MnV15Si8O56 (R3) / ML-PBEsol / shear modulus 42 GPa
KZn2(HPO4)(PO4) (P-1) / ML-r2SCAN / shear modulus 18 GPa
In3Ga4RhF24 (Cmm2) / ML-r2SCAN / shear modulus 41 GPa
Cu2OsCr3Se8 (R-3m) / ML-r2SCAN / shear modulus 32 GPa
Sn5SbAs4 (F222) / ML-r2SCAN / shear modulus 29 GPa
Ti6AuGa5 (Immm) / ML-r2SCAN / shear modulus 73 GPa
C8H11YO5 (P2_1/m) / ML-r²SCAN+rVV10 / shear modulus 11 GPa
Ca7Pb(BO3)6 (R-3) / ML-r2SCAN / shear modulus 40 GPa
Zr10Te4As6O (Pc) / ML-r2SCAN / shear modulus 56 GPa
Y2Ga3Fe11Cu3 (Cmmm) / ML-r2SCAN / shear modulus 59 GPa
CsLa3NpBSb3S13 (P1) / ML-r²SCAN+rVV10 / shear modulus 15 GPa
ZrCu4Al (F-43m) / ML-r2SCAN / shear modulus 55 GPa
Sc2Ge3 (Cmce) / ML-r2SCAN / shear modulus 50 GPa
SrLaCu4 (P6/mmm) / ML-r2SCAN / shear modulus 18 GPa
NbO(VO4) (P3_121) / ML-r2SCAN / shear modulus 40 GPa
Pt2Te (Cmc21) / ML-r2SCAN / shear modulus 42 GPa